crystal, symmetry, theory, bulk over shear modulus
Y4O4Te3, #38, ML-r2SCAN, 2.40
SbAs3Se2, #164, ML-r²SCAN+rVV10, 1.67